ML estimates:

ML-r2SCAN+U run on orthorhombic TcCoZnO4 (#74) finished: bandgap pressure coefficient αP = -7 meV/GPa
ML-r2SCAN run on monoclinic Rb3MoSe7P (#12) finished: bandgap pressure coefficient αP = -40 meV/GPa
ML-r2SCAN run on tetragonal MgBaSbF (#129) finished: bandgap pressure coefficient αP = -12 meV/GPa
ML-r2SCAN+U run on monoclinic Ti4Y2S9 (#9) finished: bandgap pressure coefficient αP = -25 meV/GPa
ML-r2SCAN+rVV10 run on AsS5F (P1) finished: bandgap pressure coefficient αP = -131 meV/GPa
ML-r2SCAN+U run on tetragonal Ba2AsWO6 (#139) finished: bandgap pressure coefficient αP = -25 meV/GPa
ML-r2SCAN+rVV10 run on hexagonal AlMnLa3S7 (#173) finished: bandgap pressure coefficient αP = -17 meV/GPa
ML-r2SCAN+rVV10 run on rhombohedral Bi2TeSe2 (#166) finished: bandgap pressure coefficient αP = -126 meV/GPa